Surrogate-model predictions for real and hypothetical materials (not calculations).

[ML-DFT (r2SCAN)] Sr4Ta5O15 [R-3m], (0001) surface: surface energy = 1.32 J/m2
[ML-hybrid DFT (HSE06)] NH₄CaCl₃ [Pmc2₁]: estimated band gap = 6.65 eV
[ML-DFT (r2SCAN)] Os on 4H-SiC(000-1): interface energy = 1.97 J/m²
[ML-DFT (r2SCAN)] KEuO2 [R-3m], (10-14) surface: surface energy = 0.59 J/m2
[ML-DFT (r2SCAN)] Cr₄VGe₃ [P6₃22]: formation energy = -0.05 eV/atom
[ML-DFT (r2SCAN)] ScTa₂O₆ [P6₃/mmc]: plasma frequency = 1.66 eV
[ML-r2SCAN+rVV10] bilayer NaIO2 (remark: this method failed a lab check): work of separation = 0.443 J/m²
[ML-DFT (r2SCAN)] Ba₄TaFeSe₄O₄ [Cmmm], for T = 300 K: isotopically pure lattice thermal conductivity = 2.68 W/(m K)
[ML-DFT (r2SCAN)] Y₈PtGe₃Se₄ [R3̄m]: plasma frequency = 2.03 eV
[an ML model of the study of adsorption in HSE06 (starting from r2SCAN's structures)] Fe₃Rh₇Al₁₁ [R3m], (101̄1) face: adsorption energy of O by HSE06 = -0.76 eV
[ML-DFT (r2SCAN)] Al₂O₃ with a Sn₃Ru metal gate (remark: a learned potential made the glass): unrelaxed work of separation = 0.33 J/m²
[ML-r2SCAN+rVV10] Ba₁₀Sc₃In₃Se₂S₁₇ [P4₂/m] (remark: without LO-TO splitting): highest zone-center phonon frequency = 369 cm-1